Predictions of a model fitted to DFT (not first-principles results).

We ran ML-r2SCAN+rVV10 on Bi1 Li1 Mg3 Te2 (space group Pmn21) and found that its rigidity modulus is 14.8 GPa.
We ran ML-r2SCAN+rVV10 on amorphous Nb62Se31Bi7 oxide (remark: a learned potential made the glass) and found that its formation energy is -2.29 eV atom⁻¹.
When non-crystalline (SiO2)0.696(La2O3)0.242(MgO)0.062 is calculated with ML-HSE06 (remark: a learned potential made the glass), the predicted band gap (tail states included) is 5.77 eV.
When the interface between a-B0.7Dy0.3O1.5 and monolayer molybdenum disulfide is calculated with ML-r2SCAN with hybrid band edges (remark: a learned potential made the glass; this method failed a lab check; 4f levels left out), the conduction-edge offset (B0.7Dy0.3O1.5 relative to MoS2) is 3.23 eV.
We ran an ML model of the study of a defect (r2SCAN+rVV10, against HSE06's band edges) on a N substitutional on O in Ag2 Mg1 O4 Si1 (space group I-4) (remark: further charges may be stable) and found that its ΔE_f of the defect at midgap under optimal growth conditions for its formation is 4.01 eV.
We ran ML-HSE06 on amorphous Si62Y32La6 oxide (remark: a learned potential made the glass) and found that its predicted band gap (tail states included) is 5.81 eV.
When amorphous Ta44Ga29Ti27 oxide is calculated with ML-r2SCAN+rVV10 (remark: a learned potential made the glass), the gravimetric density is 6.10 g/cm³.
We ran ML-r2SCAN with HSE06's shift on amorphous Sb25Ge11S48Te16 (remark: a learned potential made the glass; this method failed a lab check) and found that its predicted Tauc bandgap E_g is 1.42 eV.
When a lanthanum oxychloride (001)/titanium dioxide (101) (I41/amd) stack is calculated with ML-r2SCAN+rVV10 (remark: this method failed a lab check), the work of separation per unit area is 0.42 J m⁻².
We ran ML-r2SCAN with HSE06 band edges on LaCu2 in contact with β-Ga2O3 (100) (remark: this method failed a lab check) and found that its electron Schottky barrier is 0.07 eV.
We ran ML-HSE06 on Li2Ti2O5 (space group C2/m) (remark: without LO-TO splitting) and found that its ω_max(Γ) is 849 1/cm.
We ran ML-r²SCAN on the crystalline Hf3WN4–a-HfSiO4 interface, interfacial oxygen 2 nm⁻² (remark: a learned potential made the glass) and found that its work of adhesion W_ad for rigid separation is 3.17 J m⁻².
When a niobium phosphide (001)/lithium hydride (100) stack is calculated with ML-r2SCAN+rVV10 (remark: this method failed a lab check), the work of separation per unit area is 1.67 J m⁻².
When Br6 Na2 Os1 (space group R-3) is calculated with ML-r2SCAN+rVV10, the valence-band hole effective mass is 4.2 m₀.
When the Nb_Li + Li_Nb antisite pair in Li1 Na3 Nb4 O12 (space group R-3) (charge: 0) is calculated with ML-r2SCAN+U, the swap energy ΔE_swap for two nearby atoms is 2.13 eV.
We ran ML-HSE06 + SOC on the cadmium telluride/In0.1875Al0.6875Ga0.125As heterojunction, pseudomorphic on In0.3125Ga0.6875As(110) (remark: this method failed a lab check) and found that its valence band lineup (CdTe measured from In0.1875Al0.6875Ga0.125As) is 0.79 eV.
When cesium hexafluorocobaltate(IV) (space group Fm-3m) (at 300 K) is calculated with ML-r2SCAN+U+rVV10, the κ_L (isotopically pure) is 1.14 W/m-K.
When Mg3Ta12Sn3Ir2RuO6 (space group P-31c) is calculated with ML-r²SCAN, the bulk modulus K is 188 GPa.
We ran ML-r2SCAN, quasi-harmonic to first order on barium monoaluminate (space group R-3) and found that its mean linear thermal expansion coefficient at 300 K from r2SCAN is 4.2 ppm/K.
When a-Sn23.1In7Zn6.6O63.3 is calculated with ML-r2SCAN+rVV10 (remark: a learned potential made the glass), the Young's modulus (Y) is 120 GPa.
We ran ML-HSE06 on C18H48Ge4Sc (space group R3) and found that its predicted energy band gap is 4.61 eV.
We ran ML-r²SCAN on Al1 La2 (space group C2/m) and found that its predicted energy band gap is 0.00 eV.
When a H interstitial in orthorhombic zirconium tungstate phosphate is calculated with ML-r2SCAN with HSE06 band edges (remark: further charges may be stable), the ε(0/+) − E_v is 3.97 eV.
When amorphous B62Mg24Si14 oxynitride with 25% N is calculated with ML-r2SCAN with HSE06's shift (remark: a learned potential made the glass; this method failed a lab check), the predicted Tauc bandgap E_g is 5.57 eV.